Rh(001)/diamond-structured C(110) interface by ML-r2SCAN+rVV10 (remark: this method failed a lab check) -> interface separation energy 5.36 J/m²
Be(0001)/brookite-structured TiO2(001) interface by ML-r2SCAN+rVV10 (remark: this method failed a lab check) -> interface separation energy 1.09 J/m²
Fe(110) on KCl(001) (rock salt structure) by ML-r2SCAN+rVV10 (remark: this method failed a lab check) -> interface separation energy 0.45 J/m²
Bi(0001) on ZrO2(110) (polar orthorhombic hafnia structure) by ML-r2SCAN+rVV10 (remark: this method failed a lab check) -> interface separation energy 0.52 J/m²
Li(110)/SrHfO3(001) interface by ML-r2SCAN+rVV10 (remark: this method failed a lab check) -> interface separation energy 1.25 J/m²
Na(110)/B-ended ReB2(0001) interface by ML-r2SCAN+rVV10 (remark: this method failed a lab check) -> interface separation energy 1.48 J/m²
NiAl(110) on Ti2N(111) (anti-rutile structure) by ML-r2SCAN+rVV10 (remark: this method failed a lab check) -> interface separation energy 2.71 J/m²
Rh(111)/Ta-ended tungsten carbide-structured TaN(10−11) interface by ML-r2SCAN+rVV10 (remark: this method failed a lab check) -> interface separation energy 5.36 J/m²
Hf(0001)/WSi-ended W5Si3(110) interface by ML-r2SCAN+rVV10 (remark: this method failed a lab check) -> interface separation energy 4.57 J/m²
Cr(110)/LaInO3(010) interface by ML-r2SCAN+rVV10 (remark: this method failed a lab check) -> interface separation energy 3.26 J/m²
Sb(0001)/Ti5Si3(10−10) interface by ML-r2SCAN+rVV10 (remark: this method failed a lab check) -> interface separation energy 1.42 J/m²
Y(0001)/ThO2(110) interface by ML-r2SCAN+rVV10 (remark: this method failed a lab check) -> interface separation energy 1.61 J/m²
CuAu(101)/Al-ended Ti2AlC(0001) interface by ML-r2SCAN+rVV10 (remark: this method failed a lab check) -> interface separation energy 2.96 J/m²
Zn(0001) on Nb2C(01−11) (anti-CdI2 structure) by ML-r2SCAN+rVV10 (remark: this method failed a lab check) -> interface separation energy 2.55 J/m²
NiAl(110) on TaN(10−10) (tungsten carbide structure) by ML-r2SCAN+rVV10 (remark: this method failed a lab check) -> interface separation energy 2.00 J/m²
Pt(001) on TaN-ended Ta2N(−12−11) (ε-Fe2N structure) by ML-r2SCAN+rVV10 (remark: this method failed a lab check) -> interface separation energy 5.22 J/m²
Pd(001)/Nb2O5(111) interface by ML-r2SCAN+rVV10 (remark: this method failed a lab check) -> interface separation energy 1.11 J/m²
Au(001) on Si-ended W5Si3(110) (W5Si3 structure) by ML-r2SCAN+rVV10 (remark: this method failed a lab check) -> interface separation energy 2.50 J/m²
Al(001)/W-ended W2B(001) interface by ML-r2SCAN+rVV10 (remark: this method failed a lab check) -> interface separation energy 4.29 J/m²
Cd(0001) on LiF(001) (rock salt structure) by ML-r2SCAN+rVV10 (remark: this method failed a lab check) -> interface separation energy 0.29 J/m²
Ru(0001)/CaMoO4(112) interface by ML-r2SCAN+rVV10 (remark: this method failed a lab check) -> interface separation energy 1.07 J/m²
Ir(111)/WSi2(110) interface by ML-r2SCAN+rVV10 (remark: this method failed a lab check) -> interface separation energy 5.20 J/m²
Ce(001) on HfSi(210) (FeB structure) by ML-r2SCAN+rVV10 (remark: this method failed a lab check) -> interface separation energy 2.70 J/m²
La(111) on MgCO3(10−14) (calcite structure) by ML-r2SCAN+rVV10 (remark: this method failed a lab check) -> interface separation energy 0.88 J/m²
Ni(001) on TiO2-ended SrTiO3(001) (cubic perovskite structure) by ML-r2SCAN+rVV10 (remark: this method failed a lab check) -> interface separation energy 1.91 J/m²
AgMg(110)/WO2(100) interface by ML-r2SCAN+rVV10 (remark: this method failed a lab check) -> interface separation energy 1.67 J/m²
Au(111)/Mg-ended KMgF3(001) interface by ML-r2SCAN+rVV10 (remark: this method failed a lab check) -> interface separation energy 0.48 J/m²
Sb(0001) on LiF(110) (rock salt structure) by ML-r2SCAN+rVV10 (remark: this method failed a lab check) -> interface separation energy 0.23 J/m²
Al(111)/Ta3N5(011) interface by ML-r2SCAN+rVV10 (remark: this method failed a lab check) -> interface separation energy 1.40 J/m²
Ce(001)/TaB(101) interface by ML-r2SCAN+rVV10 (remark: this method failed a lab check) -> interface separation energy 3.43 J/m²
Li(110) on B-ended AlB2(0001) (aluminium diboride structure) by ML-r2SCAN+rVV10 (remark: this method failed a lab check) -> interface separation energy 3.09 J/m²
RuAl(110)/Ti2N(110) interface by ML-r2SCAN+rVV10 (remark: this method failed a lab check) -> interface separation energy 3.69 J/m²